Estimated by a model fitted to DFT

At the ML-HSE06 level, Nb replacing a Ga atom paired with a V_P vacancy in zinc-blende GaP shows a binding energy for Nb_Ga(0) + v_P(-3) → Nb_Ga–v_P(-3) of 1.44 eV. At the ML-predicted HSE06 level, the Fe_i-Li_i pair in cubic CeO2 shows a binding energy of the complex formed via Fe_i(+3) + Li_i(+1) → Fe_i–Li_i(+4) of -0.12 eV. According to estimated HSE06, the 1NN complex of a vacancy left by a missing O atom with one N atom in place of a host O atom in monoclinic HfO2 has a binding energy of the pair in charge state +7 of -1.41 eV. According to ML-estimated HSE06, As on Y's site next to B on Y's site in bixbyite Y2O3 has a binding energy of the pair in charge state -2 of 0.98 eV. At the estimated HSE06 level, a single S atom replacing O immediately neighbouring substitutional Si on the Ga site in crystalline InGaZnO4, with Ga and Zn ordered in rows (remark: shallow levels aren't counted) shows a ε(+3/+1) referenced to the valence band edge of 0.7 eV. According to ML-estimated HSE06, N migration by the interstitial mechanism in SiC (space group P63mc) (4H, charge +2) has a migration barrier of 2.3 eV. At the ML-HSE06 level, gallium substituting for hafnium paired with a Sc_Hf substitution in Hf0.5Zr0.5O2 in hafnia's polar orthorhombic form, with Hf and Zr in alternate (001) planes (remark: shallow levels aren't counted) shows a transition level above valence band (0/-2) of 1.24 eV. According to surrogate HSE06, a nearest-neighbor pair of a nitrogen interstitial and arsenic in place of one nitrogen atom in wurtzite AlN (remark: shallow levels aren't counted) has a (0/-1) level measured from the valence band maximum of 3 eV. According to ML-predicted r2SCAN, Se migration by the vacancy mechanism in SiO2 (space group P3221) (α-quartz, on O's site, paired with a vacancy of O, charge 0) has a kinetic barrier to long-range diffusion of 4.89 eV. At the ML-HSE06 level, sulfur substituting for oxygen next to silicon at an oxygen site in bixbyite In2O3 (remark: shallow levels aren't counted) shows a (+8/+6) level measured from the valence band maximum of 0.51 eV. At the ML-estimated HSE06 level, Ca substituting for Ga next to an O vacancy in monoclinic Ga2O3 shows a charge-neutral pair binding energy of 2.38 eV. At the ML-predicted HSE06 level, substitutional Be on the B sublattice diffusing with a B vacancy with charge -4 in cubic BN shows an activation energy for migration of 3.03 eV. At the ML-estimated r2SCAN level, diffusing Co interstitials carrying total charge +3 in ZrO2 (monoclinic) shows a diffusion barrier of 3.45 eV. According to ML-estimated HSE06, As on Ga's site next to a vacancy of Ga in wurtzite GaN has a binding energy (positive if they attract) (between neutral defects) of 4.26 eV. According to ML-estimated HSE06, the Fe interstitial paired with the V_Te defect at nearest-neighbour distance in zinc-blende ZnTe has a binding energy (positive if they attract) (v_Te(0) + Fe_i(0) → v_Te–Fe_i(0)) of 0.66 eV. At the ML-predicted HSE06 level, C on the O site paired with a O vacancy in charge state -2 in BeO (wurtzite) shows a diffusion barrier of 5.29 eV.